Machine-learning estimates for real and hypothetical materials (not calculations)

When melt-quenched amorphous Y/Nb-doped Bi2O3 (18 cation % Y and 6 cation % Nb) is calculated with ML-r2SCAN+rVV10 (remark: a learned potential made the glass), the E_form is -1.86 eV per atom. We ran ML-r2SCAN+rVV10 on melt-quenched amorphous Si33.4La8.3O16.3N42 (remark: a learned potential made the glass) and found that its E_form is -1.74 eV per atom. We ran ML-r2SCAN+rVV10 on amorphous Al41In39Sn11Ba9 oxide (remark: a learned potential made the glass) and found that its E_form is -2.47 eV per atom. We ran ML-r2SCAN+rVV10 on melt-quenched amorphous titanium-nitrogen-hydrogen (34 at.% Ti, 27 at.% N and 39 at.% H, mass density 2.098 g cm⁻³) (remark: a learned potential made the glass) and found that its E_form is -1.10 eV per atom. When melt-quenched amorphous Hf-Ta-Si-O (cation ratio Hf:Ta:Si = 72:16:12) is calculated with ML-r2SCAN+rVV10 (remark: a learned potential made the glass), the E_form is -3.51 eV per atom. When melt-quenched amorphous Si-Zr-Al-O (cation ratio Si:Zr:Al = 61:32:7) is calculated with ML-r2SCAN+rVV10 (remark: a learned potential made the glass), the E_form is -3.17 eV per atom. When amorphous Ti91Hf9 oxide is calculated with ML-r2SCAN+rVV10 (remark: a learned potential made the glass), the E_form is -3.34 eV per atom. When amorphous B61Y29Co10 oxide is calculated with ML-r2SCAN+rVV10 (remark: a learned potential made the glass), the E_form is -2.92 eV per atom.